Estimates, from a fitted model

# ML-estimated E_g [eV]; ML-estimated Debye temperature θ_D [kelvin]; ML-estimated bulk modulus K [GPa]
Ag2 Mg9 S3 Sb2 Se10 2.0 239 46.4
HoTa0.8Ir0.2O4 2.3 397 175
Bi2.03Ga4.97O5F11 4.3 353 82
Ba2.92Sr0.08AlP3 1.2 244 40.2
Cu1.25Ag0.75In2Se3S 1.2 205 53
HgS0.76Se0.24 0.76 156 57
Cl1 I1 Sn1 3.1 137 21.5
Ba2 Cd1 O8 V2 3.3 332 77